Rough figures, taken from calculations and perturbed at random.

Turning to the La_Zr–N_O complex in m-zirconium(IV) oxide, the approximate r2SCAN (+1/0) CTL above the VBM amounts to 1.8 eV.
For the (+3/+2) CTL above the VBM for the N_O–N_O complex in rutile tin(IV) oxide (P4_2/mnm, No. 136), the approximate HSE06 value is about 1.81 eV.
The approximate PBE0 number for the (+7/+5) CTL above the VBM of N on O's site in hexagonal La2O3 (P-3m1) (remark: the host may rearrange around N_O(+7); N_O(+7) may not be converged; the host may rearrange around N_O(+5); N_O(+5) may not be converged) is about 0.54 eV.
For the (0/-1) CTL above the VBM of the Mg_Al–Zr_Al complex in w-aluminium nitride, approximate r2SCAN yields about 4.45 eV.
Question: For the H_i–N_i complex in monoclinic hafnium(IV) oxide (P2_1/c, No. 14) (remark: H_i–N_i can rearrange into a lower defect), what is the (+4/+3) CTL above the VBM in approximate HSE06? Answer: 1.10 eV.
Entry for the Ga_Si–Sn_Si complex in c-elemental silicon: approximate r2SCAN (0/-1) CTL above the VBM = about 0.03 eV.
For Mg on Hf's site next to Ta on Hf's site in HfO2 (Pca21) (remark: some electrons of Mg_Hf–Ta_Hf(-6) may be the host's own; Mg_Hf–Ta_Hf(-6) may not be converged; some electrons of Mg_Hf–Ta_Hf(-7) may be the host's own; Mg_Hf–Ta_Hf(-7) may not be converged), the (-6/-7) CTL above the VBM at the approximate PBE0 level of theory is about 6.77 eV.
As for the O_N–V_Ga complex in wurtzite gallium mononitride (P6_3mc, No. 186), the (-1/-2) CTL above the VBM with approximate r2SCAN comes out at 1.39 eV.
If approximate PBE0 is used for the Ge_La–V_La complex in hexagonal lanthanum sesquioxide (P-3m1, No. 164) (remark: the host may rearrange around Ge_La–v_La(0); Ge_La–v_La can rearrange into a lower defect), the resulting (0/-2) CTL above the VBM is 1.72 eV.
In this work, the (-1/-2) CTL above the VBM for In on Ga's site next to a vacancy of As in zinc-blende GaAs (F-43m) at the approximate r2SCAN level is about 0.8 eV.
If you need the (+1/0) CTL above the VBM for the Sr_Hf–Zr_Hf complex in baddeleyite-type hafnium(IV) oxide (remark: the host may rearrange around Sr_Hf–Zr_Hf(+1)), approximate HSE06 gives 1.1 eV.
The entry for S on O's site next to Ti on Hf's site in monoclinic HfO2 (P21/c) (remark: S_O–Ti_Hf(+6) may not be converged; the host may rearrange around S_O–Ti_Hf(+6)) records the approximate r2SCAN (+6/+4) CTL above the VBM as -0.2 eV.
If you need the (-1/-2) CTL above the VBM for the N_O–V_O complex in orthorhombic disilicon dinitride oxide (Si2N2O) (Cmc2_1, No. 36), approximate HSE06 gives about 6.11 eV.
Approximate r2SCAN puts the (-1/-2) CTL above the VBM for the Li_Mg–Na_Mg complex in B1 magnesium monoxide at about 1.06 eV.
As for the La_Ca–H_i complex in alpha-calcium difluoride (remark: the host may rearrange around La_Ca–H_i(-1)), the (0/-1) CTL above the VBM with approximate r2SCAN comes out at about 7.70 eV.
The approximate r2SCAN result for the (+1/0) CTL above the VBM of F on O's site next to N on O's site in alpha-quartz SiO2 (P3221) (remark: F_O–N_O(+1) has rearranged away from the named sites; F_O–N_O(0) has rearranged away from the named sites) is 0.09 eV.
